Surrogate-model predictions

P4/mmm Ca3BN3(110) on C2/m As2Te3(100) was studied in ML-r2SCAN+rVV10, where its interface separation energy equals 0.53 J/m².
Pnnm RuSb2(010) on Fm-3m CdF2(111) was studied in ML-r2SCAN+rVV10, where its interface separation energy equals 0.57 J/m².
palladium silicide (10-10) on Zr2Se (010) was studied in ML-r2SCAN+rVV10, where its interface separation energy equals 3.44 J/m².
Within ML-r2SCAN+rVV10, titanium monoxide (20-1) on β-Co (100) is found to have an interface separation energy of 3.45 J/m².
disilicon dinitride oxide (110) on gallium fluoride (01-12) was studied in ML-r2SCAN+rVV10, where its interface separation energy equals 1.73 J/m².
Within ML-r2SCAN+rVV10, P63/mmc Re(10-10) on Fm-3m NiSi2(110) is found to have an interface separation energy of 4.32 J/m².
vanadium (110) on nickel titanate (0001) was studied in ML-r2SCAN+rVV10 (remark: this method failed a lab check: work of separation), where its interface separation energy equals 3.05 J/m².
Nb2B3 (010) on platinum (110) was studied in ML-r2SCAN+rVV10, where its interface separation energy equals 5.67 J/m².